Machine-learning estimates, not calculations

With estimated HSE06, we obtain for Ba on Hf's site next to interstitial O in monoclinic HfO2 [P21/c] a pairing energy (energy released on pairing) for Fermi level at the conduction band minimum of 0.04 eV.